Machine-learning estimates for possibly hypothetical materials

ML-r²SCAN+U+rVV10 predicts that triclinic ordered Na0.5Cs0.5F3(011) [P-1] has a surface formation energy of 0.21 J/m².

ML-r2SCAN gives rhombohedral GaNdO3(11-26) [R-3] (remark: 4f levels left out) an IP of 5.76 eV.